# ML estimates for materials that may not exist (not simulated directly)

Crystal	Functional	Remark	Unrelaxed work of separation [J/m²]
TiLu on amorphous Al2O3	ML-r2SCAN meta-GGA	a learned potential made the glass	4.04
crystalline TaWN2 deposited on amorphous zirconia	ML-r2SCAN meta-GGA	a learned potential made the glass	1.37
Ru3Pt on amorphous ZrO2	ML-r2SCAN meta-GGA	a learned potential made the glass	1.96
Pt3Pd deposited on amorphous zirconia, with 4.5 O/nm² at the interface	ML-r2SCAN meta-GGA	a learned potential made the glass	2.15
crystalline Al3Re deposited on amorphous zirconia	ML-r2SCAN meta-GGA	a learned potential made the glass	2.48
La3W deposited on amorphous zirconia	ML-r2SCAN meta-GGA	a learned potential made the glass	3.56
NbCa deposited on amorphous hafnium silicate	ML-r2SCAN meta-GGA	a learned potential made the glass	2.53
Mo3Tc deposited on amorphous hafnium oxide	ML-r2SCAN meta-GGA	a learned potential made the glass	2.73
crystalline BaTi deposited on amorphous hafnium oxide, with 7 O/nm² at the interface	ML-r2SCAN meta-GGA	a learned potential made the glass	2.92
IrAu on amorphous ZrO2	ML-r2SCAN meta-GGA	a learned potential made the glass	0.74
Be3Pt deposited on amorphous alumina	ML-r2SCAN meta-GGA	a learned potential made the glass	2.92
crystalline Ir3Ca deposited on amorphous alumina, with 2 O/nm² at the interface	ML-r2SCAN meta-GGA	a learned potential made the glass	2.53
crystalline Zr3HfN4 on amorphous Al2O3	ML-r2SCAN meta-GGA	a learned potential made the glass	1.28
Pt3Lu deposited on amorphous zirconia	ML-r2SCAN meta-GGA	a learned potential made the glass	2.43
crystalline Hf3MgC4 deposited on amorphous alumina, with 4.5 O/nm² at the interface	ML-r2SCAN meta-GGA	a learned potential made the glass	2.86
crystalline Nb3MoN4 deposited on amorphous hafnium silicate	ML-r2SCAN meta-GGA	a learned potential made the glass	1.25
largely disordered La on amorphous Al2O3	ML-r2SCAN meta-GGA	a learned potential made the glass	3.67
crystalline Mo3Ti on amorphous ZrO2	ML-r2SCAN meta-GGA	a learned potential made the glass	3.19
crystalline HfZrN2 deposited on amorphous silica	ML-r2SCAN meta-GGA	a learned potential made the glass	0.79
Pt3Ni on amorphous ZrO2 with 2 O/nm² between them	ML-r2SCAN meta-GGA	a learned potential made the glass	2.10
crystalline TaWN2 on amorphous Al2O3	ML-r2SCAN meta-GGA	a learned potential made the glass	1.18
largely disordered thallium deposited on amorphous alumina	ML-r2SCAN meta-GGA	a learned potential made the glass	0.32
largely disordered Au3Zr deposited on amorphous zirconia, with 7 O/nm² at the interface	ML-r2SCAN meta-GGA	a learned potential made the glass	4.30
crystalline Mo3Mg on amorphous HfO2	ML-r2SCAN meta-GGA	a learned potential made the glass	2.50
largely disordered AlTa deposited on amorphous hafnium silicate, with 2 O/nm² at the interface	ML-r2SCAN meta-GGA	a learned potential made the glass	1.89
ZrNb deposited on amorphous alumina	ML-r2SCAN meta-GGA	a learned potential made the glass	3.43
Hf3Ba deposited on amorphous zirconia	ML-r2SCAN meta-GGA	a learned potential made the glass	2.84
crystalline Pt3Ni on amorphous Al2O3	ML-r2SCAN meta-GGA	a learned potential made the glass	1.22
TlTa deposited on amorphous silica	ML-r2SCAN meta-GGA	a learned potential made the glass	0.17
crystalline BiNb on amorphous Al2O3 with 2 O/nm² between them	ML-r2SCAN meta-GGA	a learned potential made the glass	1.35
Pb3Fe deposited on amorphous hafnium oxide, with 2 O/nm² at the interface	ML-r2SCAN meta-GGA	a learned potential made the glass	1.19
crystalline Ta3TiN4 deposited on amorphous zirconia	ML-r2SCAN meta-GGA	a learned potential made the glass	1.92